ML-r2SCAN gives the crystalline AgIr–a-HfSiO₄ interface, with 7 interfacial O atoms per nm² (remark: a learned potential made the glass; this method failed a lab check) an effective work function of the metal on the dielectric of 6.16 eV.
ML-r2SCAN predicts that the Al_In + In_Al antisite pair in InAl₃O₆ in No. 2 (charge: 0) has a total energy change on exchanging the positions of two nearby atoms of 0.15 eV.
ML-r2SCAN gives the Sr₉Sm₂Sn₆S₂₄(11̄0) surface in No. 2 a surface formation energy of 0.50 J/m².
ML-HSE06 predicts that ScAl₂ in No. 180 has a heat of formation of -0.47 eV atom⁻¹.